Estimates, from a fitted model

compound | ML-estimated Debye θ [K]
Ti10Mn2Si3Ge5: 462
ErH5C4SBr2O7: 240
Re5SiB2 [No. 140]: 381
Be2PtO4 [No. 148]: 566
K0.15Na0.45CoO2: 368
Ba0.8455Sr0.0445Ir4P12: 393
PrH3: 392
CaV0.12Fe1.88O4: 553
Ni2Si0.44Ge0.56: 373
LaCo2: 212
Cr0.51Mg0.49: 381
FePt0.5O0.5: 284
LaAl0.96B0.04O3: 552
Ti9AlFeSi3C2: 555
AsPtY: 264
KYb: 107
TaMgS2: 384
MnSn3Au: 182
NbSe1.9S0.1: 224
Na0.6K0.4Ag2PS4 [No. 121]: 229
Ir0.02Pd0.98: 276
Cr0.026Pt0.974: 240
Na2V2PbO6: 346
Ba3La2TeO9: 353
AlTaWVZr: 299
Sr2GeS4: 255
Li2InSn: 231
La2Re3Si5: 347
Ga2GdIn8: 165
Ba0.89IrRh3P12: 447
W0.9Mo0.1C: 666
PbCo3N: 264